1. ScZn16GaSb7 (C2/c): ML-DFT (r2SCAN) electron-phonon resistivity at 300 K 77 μΩ cm
2. β-Al$_{1.5}$In$_{0.5}$O$_3$/β-Al$_{0.75}$In$_{0.25}$GaO$_3$ interface, (001) orientation, at the in-plane lattice constant of β-Al$_{0.5}$In$_{0.25}$Ga$_{1.25}$O$_3$: an ML model of a dielectric-dependent hybrid + spin-orbit coupling (remark: this method failed a lab check) conduction band offset (second layer relative to the first layer) -0.37 eV